Calculated results with some random noise added

According to approximate HSE06, Al-site Y next to Al-site Zr in w-aluminium nitride has a transition level above valence band (0/-1) of 4.77 eV.

At the approximate r2SCAN level, diffusion of W-site Cu via W vacancies in bcc wolfram shows a migration barrier (in all three dimensions) of 1.93 eV.

At the approximate r2SCAN level, diffusion of In-site Hf via In vacancies in bixbyite indium sesquioxide (charge state -2) shows a migration barrier (in all three dimensions) of 3.18 eV.

According to approximate HSE06, Y on Al's site next to Zr on Al's site in alpha-Al2O3 [R-3c] has a transition level above valence band (0/-1) of 7.35 eV.

At the approximate HSE06 level, Si-site P next to Si-site Ti in β-trisilicon tetranitride (remark: some electrons of P_Si–Ti_Si(-3) may be the host's own) shows a transition level above valence band (-2/-3) of 5.71 eV.

According to approximate HSE06, Cl on Se's site next to interstitial H in zinc-blende ZnSe [F-43m] has a binding energy (positive if they attract) (between neutral defects) of 2.35 eV.

According to approximate r2SCAN, Pd_{i} diffusion in monoclinic zirconium oxide (charge state +2) has a migration barrier (within the (1 0 0) plane) of 3.2 eV.

According to approximate HSE06, Br migration by the interstitial mechanism in HfO2 [Pca21] (polar orthorhombic, charge +1) has a migration barrier (along [1 0 0]) of 0.79 eV.